# A fitted model's guesses for possibly hypothetical materials (not calculations)

With ML-DFT-r2SCAN, we obtain for Li2SbBiSe4 (P-1, no. 2) a r2SCAN high-frequency relative permittivity of 10.6.

Calculations on Bi2Ag3Sc3Zr3S17 (P21/m, no. 11) with ML-DFT-HSE06 yield an ion-clamped dielectric constant of 8.2.

With ML-DFT-r2SCAN, we obtain for Hf2Co2O7 (Fd-3m, no. 227) a r2SCAN high-frequency relative permittivity of 7.43.

Calculations on SnNi2BiO6 (R3, no. 146) with ML-DFT-HSE06 yield an ion-clamped dielectric constant of 5.92.

Calculations on Na6TePd3S2O18 (P1, no. 1) with ML-DFT-HSE06 yield an ion-clamped dielectric constant of 3.33.

Calculations on RbFr2Sb (F-43m, no. 216) with ML-r2SCAN and r2SCAN+rVV10 yield an ion-clamped dielectric constant of 7.13.

With ML-DFT-r2SCAN, we obtain for Ca6SiSnGe (P4/mmm, no. 123) an ion-clamped dielectric constant of 12.6.

Calculations on KCuHf2Se5 (Cmcm) with ML-r2SCAN and r2SCAN+rVV10 yield an ion-clamped dielectric constant of 7.98.

With ML-HSE06, on the structure from r2SCAN, we obtain for Sr3Ti2SiB6O18 (P-1, no. 2) a HSE06 electronic dielectric constant of 3.22.

With ML-DFT-HSE06, we obtain for Ca5O6 (C2/m, no. 12) an ion-clamped dielectric constant of 3.27.

With ML-DFT-HSE06, we obtain for BaSr2CaO4 (R-3m) an ion-clamped dielectric constant of 3.46.

With ML-DFT-r2SCAN, we obtain for SnAuLa3S7 (P63, no. 173) an ion-clamped dielectric constant of 6.98.

With ML-DFT-HSE06, we obtain for ScAcBa2Rb6S20 (Cmc21, no. 36) an ion-clamped dielectric constant of 3.99.

Calculations on Sr2CsNCl2 (C2/c, no. 15) with ML-DFT-r2SCAN yield a r2SCAN high-frequency relative permittivity of 3.58.

Calculations on InNaSe2 (I-42d, no. 122) with ML-DFT-HSE06 yield an ion-clamped dielectric constant of 4.71.

With ML-DFT-r2SCAN, we obtain for C9H10HoNO9 (P-1) an ion-clamped dielectric constant of 2.78.

Calculations on AuLa3GeSe7 (P63, no. 173) with ML-DFT-r2SCAN yield an ion-clamped dielectric constant of 8.2.

Calculations on NaBO2 (P21/c) with ML-DFT-r2SCAN yield an ion-clamped dielectric constant of 2.32.

Calculations on C14H24Cl12MnN8Te6 (Fm-3m, no. 225) with ML-DFT-HSE06 yield an ion-clamped dielectric constant of 3.60.

Calculations on LaY(BH4)6 (Fm-3) with ML-DFT-r2SCAN yield an ion-clamped dielectric constant of 2.89.

Calculations on RbLaGeS4 (P-1) with ML-r2SCAN and r2SCAN+rVV10 yield an ion-clamped dielectric constant of 4.38.

With ML-DFT-HSE06, we obtain for LiAlF6 (Fm-3m) an ion-clamped dielectric constant of 1.94.

With ML-r2SCANh, we obtain for Sr2GeO4 (Pnma, no. 62) an ion-clamped dielectric constant of 2.89.

With ML-DFT-r2SCAN, we obtain for LiMgBO3 (C2/c) a r2SCAN high-frequency relative permittivity of 2.71.

With ML-DFT-r2SCAN, we obtain for HgLi2GeTe3Se (Cm, no. 8) a r2SCAN high-frequency relative permittivity of 7.89.

Calculations on ThY2SrO6 (Cmcm, no. 63) with ML-DFT-r2SCAN yield a r2SCAN high-frequency relative permittivity of 3.97.

With ML-DFT-r2SCAN, we obtain for Cs3BeH5 (C2/c) an ion-clamped dielectric constant of 2.84.

Calculations on Ge2TeS6 (P1) with ML-DFT-HSE06 yield an ion-clamped dielectric constant of 6.06.

Calculations on Al6Be5Ge5Sb16 (P-4, no. 81) with ML-DFT-r2SCAN yield a r2SCAN high-frequency relative permittivity of 13.2.

With ML-DFT-HSE06, we obtain for seligmannite (CuPbAsS3) an ion-clamped dielectric constant of 7.86.

With ML-DFT-r2SCAN, we obtain for Sm4Ba3O9 (R-3c, no. 167) a r2SCAN high-frequency relative permittivity of 4.09.

Calculations on MoSnPbO6 (P-1, no. 2) with ML-DFT-HSE06 yield an ion-clamped dielectric constant of 4.67.